Neural-network predictions

| formula | space group | theory | bulk over shear modulus |
|---|---|---|---|
| Sc33In27Ni16Pt2 | Cmmm | ML-DFT-r2SCAN | 1.91 |